Learned estimates of DFT results for real and hypothetical materials (not simulated directly)

Calculations on the Ga(010)/Pb-ended PbTiO3(100) interface with ML-r²SCAN+rVV10 with HSE06 band edges yield a Schottky barrier Φn of 1.36 eV.
Calculations on the Pt(111)/LaInO3(100) interface with ML-r²SCAN+rVV10 with HSE06 band edges yield a Schottky barrier Φn of 2.15 eV.
With ML-r²SCAN+rVV10 with HSE06 band edges, we obtain for the CuPd(110)/LaOCl(001) interface a Schottky barrier Φn of 1.97 eV.
Calculations on the Ir(111)/SrO-ended SrTiO3(001) interface with ML-r²SCAN+rVV10 with HSE06 band edges yield a Schottky barrier Φn of 1.84 eV.
Calculations on the Mg(0001)/quartz-structured GeO2(0001) interface with ML-r²SCAN+rVV10 with HSE06 band edges yield a Schottky barrier Φn of 0.29 eV.
Calculations on the K(110)/corundum-structured Al2O3(11−20) interface with ML-r²SCAN+rVV10 with HSE06 band edges yield a Schottky barrier Φn of 2.00 eV.
With ML-r²SCAN+rVV10 with HSE06 band edges, we obtain for the Bi(0001)/Li3PO4(110) interface a Schottky barrier Φn of 5.10 eV.
Calculations on the Nb(110)/La2SiO5(−101) interface with ML-r²SCAN+rVV10 with HSE06 band edges yield a Schottky barrier Φn of 1.94 eV.
Calculations on the Bi(0001)/La2SiO5(−101) interface with ML-r²SCAN+rVV10 with HSE06 band edges yield a Schottky barrier Φn of 3.26 eV.
With ML-r²SCAN+rVV10 with HSE06 band edges, we obtain for Ru(0001) on PbWO4(001) (scheelite structure) a Schottky barrier Φn of 1.62 eV.
With ML-r²SCAN+rVV10 with HSE06 band edges, we obtain for the Co(0001)/rutile-structured TiO2(110) interface a Schottky barrier Φn of 0.46 eV.
With ML-r²SCAN+rVV10 with HSE06 band edges, we obtain for the TiAl(101)/baddeleyite-structured HfO2(111) interface a Schottky barrier Φn of 1.38 eV.